Rough figures, taken from calculations and perturbed at random

approximate DFT-HSE06 gives a pair made of germanium replacing silicon and an interstitial oxygen atom in 4H-SiC [No. 186] a binding energy (positive if they attract) (Fermi level at the valence band's top) of -0.15 eV. approximate DFT-HSE06 predicts that an aluminum–oxygen divacancy in theta-Al$_{2}$O$_{3}$ has a transition level above valence band (0/-1) of 1.76 eV. approximate DFT-HSE06 predicts that a pair made of lanthanum replacing hafnium and tantalum replacing hafnium in HfZrO$_{4}$ [No. 7] (alloy in an ordered configuration) (remark: some electrons of La_Hf–Ta_Hf(-5) may be the host's own; La_Hf–Ta_Hf(-5) may not be converged; some electrons of Ta_Hf(-4) may be the host's own) has a binding energy (positive if they attract) (La_Hf(-1) + Ta_Hf(-4) → La_Hf–Ta_Hf(-5)) of -0.26 eV. approximate DFT-HSE06 predicts that a pair made of nitrogen replacing oxygen and tin replacing hafnium in m-HfO$_{2}$ (remark: the host may rearrange around N_O–Sn_Hf(+5); N_O(+5) may not be converged) has a binding energy (positive if they attract) (N_O(+5) + Sn_Hf(0) → N_O–Sn_Hf(+5)) of -0.13 eV. approximate DFT-HSE06 gives a pair made of iron replacing gallium and silicon replacing gallium in wurtzite GaN [No. 186] a binding energy (positive if they attract) (between neutral defects) of 1.35 eV.